Predictions of a model fitted to DFT (not first-principles results):

MgCdSn₂P₄ (I4̄) by ML-r2SCAN+rVV10 and r2SCAN => αe 0.151
PSe₂ (P2₁) by ML-r2SCAN => CB1–CB2 separation 0.03 eV
Cs4CdAs2 (R-3m) by ML-HSE06 => estimated minimum direct band gap 1.36 eV
Ta₃WAl (P1̄) by ML-r2SCAN => maximum Drude plasma frequency 3.14 eV